1. Ce(001) on NaF(001) (rock salt structure): ML-r2SCAN+rVV10 with HSE06 band edges barrier height ΦBn 1.8 eV
2. Au(111)/scheelite-type CaMoO₄(112): ML-r2SCAN+rVV10 with HSE06 band edges barrier height ΦBn 1.4 eV
3. Pd(111)/rock salt-type NaF(001): ML-r2SCAN+rVV10 with HSE06 band edges barrier height ΦBn 4.7 eV
4. Bi(0001)/Sr-terminated orthorhombic perovskite-type SrHfO₃(101): ML-r2SCAN+rVV10 with HSE06 band edges barrier height ΦBn 3.5 eV
5. CuPd(110)/HfO₂(110) (polar orthorhombic hafnia type): ML-r2SCAN+rVV10 with HSE06 band edges barrier height ΦBn 3.2 eV
6. Na(110)/BaO-terminated cubic perovskite-type BaZrO₃(001): ML-r2SCAN+rVV10 with HSE06 band edges barrier height ΦBn 0.9 eV
7. Ni(111)/fluorite-type SrF₂(110): ML-r2SCAN+rVV10 with HSE06 band edges barrier height ΦBn 4.0 eV
8. W(110)/orthorhombic perovskite-type LaScO₃(001): ML-r2SCAN+rVV10 with HSE06 band edges barrier height ΦBn 1.8 eV
9. Rh(001)/rhombohedral perovskite-type LaAlO₃(11−20): ML-r2SCAN+rVV10 with HSE06 band edges barrier height ΦBn 2.0 eV
10. CoAl(110)/X2 oxyorthosilicate-type Y₂SiO₅(−111): ML-r2SCAN+rVV10 with HSE06 band edges barrier height ΦBn 2.8 eV
11. W(110)/scheelite-type CaWO₄(112): ML-r2SCAN+rVV10 with HSE06 band edges barrier height ΦBn 1.3 eV
12. CuAu(101)/Ca-terminated orthorhombic perovskite-type CaZrO₃(010): ML-r2SCAN+rVV10 with HSE06 band edges barrier height ΦBn 2.5 eV